Formula  Method  Remark  Result
a-Se<sub>63</sub>Sb<sub>15</sub>Si<sub>12</sub>As<sub>10</sub>  ML-HSE  a learned potential made the glass  predicted E<sub>g</sub> excluding tail states 2.3 eV
a-Ga<sub>38</sub>S<sub>27</sub>Ge<sub>17</sub>Se<sub>13</sub>Si<sub>5</sub>  ML-HSE  a learned potential made the glass  predicted E<sub>g</sub> excluding tail states 2.1 eV
a-S<sub>79</sub>Ga<sub>13</sub>Ge<sub>8</sub>  ML-r²SCAN+D3  a learned potential made the glass  predicted E<sub>g</sub> excluding tail states 1.9 eV
a-Al<sub>0.69</sub>Si<sub>0.28</sub>La<sub>0.03</sub>O<sub>0.87</sub>N<sub>0.51</sub>  ML-HSE  a learned potential made the glass  predicted gap with tail states 4.1 eV